Estimates, from a fitted model

For each compound: ML-estimated enthalpy of formation [eV atom⁻¹]; ML-estimated melting point [K]; ML-estimated volume modulus [GPa]; ML-estimated Young's modulus E [GPa]
Hf1 Tl2 | -0.08 1264 78 90
SeF6 | -1.62 154 6.9 11
K4OsO5 | -1.59 1091 39.3 49
Er6 Mg6 Mn1 O17 | -3.40 2050 165 220
Mn2 O6 Te1 | -1.66 1554 166 210
La1 N6 P3 | -0.99 1751 145 210
KCl1.45Br0.05 [Fm-3m] | -1.90 657 14.6 16
Pt2 Se4 Ti1 | -0.71 1242 58 68
B3 Ho2 | -0.71 2198 144 250
C2 Mg1 O6 Sr1 | -2.43 1340 83 100
I3 Sc1 | -1.40 1009 13.9 24
V7Fe | -0.08 1901 178 150
Cl6 Gd1 K1 Rb2 | -2.43 1022 18.4 23
As1 Pt1 | -0.43 1155 154 100
Al1 Cs1 | -0.02 695 10.9 15
F6 Na2 Pd1 | -2.23 786 32.6 44
GeNi2 [Pnma] | -0.31 1304 177 140
Co1 O6 Sr5 | -2.74 1950 102 130
Cl3 In1 | -1.40 681 13.4 20
Ca1 Cd1 O7 Rb2 Si2 | -2.73 1517 77 100
B$_{0.97}$Ni$_{0.03}$N | -1.26 1803 158 340
Pr2HoAsO7 | -3.23 1970 140 170
Cr2 Pt1 S4 | -0.76 1470 85 120
Sb1 Si13 | 0.00 1346 84 130